Machine-learning estimates, not calculations

[ML-predicted HSE06] C (Fd-3m), defect pair of a substitutional Pt impurity and interstitial H: binding energy (positive if they attract) (Fermi level at the conduction band's bottom) = 0.51 eV
[ML-predicted HSE06] 4H-SiC, defect pair of O on the C site and Sb on the Si site: binding energy (positive if they attract) (between neutral defects) = 1.73 eV
[ML-HSE06] CuAu-I ordered In0.5Ga0.5As (P-4m2), defect pair of P on the In site and Te on the As site, long-range-ordered alloy: binding energy (positive if they attract) (Fermi level at mid-gap) = 0.11 eV
[ML-HSE06] theta-Al2O3 (C2/m), defect pair of N on the O site and S on the O site: binding energy (positive if they attract) (Fermi level at mid-gap) = 0.05 eV
[ML-HSE06] monoclinic HfO2 (P21/c), Ti on Hf's site next to interstitial Mn (remark: shallow levels aren't counted): transition level above valence band (+4/+3) = 1.35 eV
[ML-estimated HSE06] Si, defect pair of a substitutional Ag impurity and a substitutional Au impurity: binding energy (positive if they attract) (between neutral defects) = 1.72 eV
[estimated HSE06] Ga1 N1, gallium divacancy (remark: shallow levels aren't counted): transition level above valence band (-2/-3) = 2.5 eV
[ML-predicted HSE06] rhombohedral LaAlO3 (R-3c), defect pair of Mg on the Al site and Zn on the Al site: binding energy (positive if they attract) (between neutral defects) = 0.52 eV